Learned estimates of DFT results for known or invented materials:

Compound, Method, Valence band offset Ev(LaSeF) − Ev(AgInS₂) [eV]
LaSeF(101̄0) on an AgInS₂(110) substrate, ML-r2SCAN+rVV10 with HSE06 band edges, -0.15